| Formula | Functional | Remark | Ec − EF at the interface [eV] |
|---|---|---|---|
| monolayer SnS on Cu(100) | ML-r2SCAN+rVV10 with HSE06 band edges | this method failed a lab check | 0.76 |